{"formula": "amorphous strontium silicon tantalum oxynitride (Si/(Sr+Si+Ta) = 0.38, Ta/(Sr+Si+Ta) = 0.08, N/(N+O) = 0.12)", "xc": "ML-r²SCAN", "remark": "a learned potential made the glass", "E_form [eV atom⁻¹]": -2.94}